Machine-learning estimates, not calculations

diamond (C), substitutional nitrogen dopant paired with interstitial copper by ML-HSE => complex binding energy (N_C^× + Cu_i^• -> (N_C-Cu_i)^•, energy cost of separating the pair) 1.45 eV
CuAu-I ordered InGaAs2 (P-4m2), Ag on Ga's site next to Zn on In's site, an ordered alloy by ML-HSE => complex binding energy (neutral defects, energy cost of separating the pair) 0.21 eV